Machine-learning estimates, not calculations

C2/m CoGe(100) on P42/mbc PdSe(100) by ML-r²SCAN+rVV10 (remark: this method failed a lab check: work of separation) => interfacial work of separation 1.9 J/m2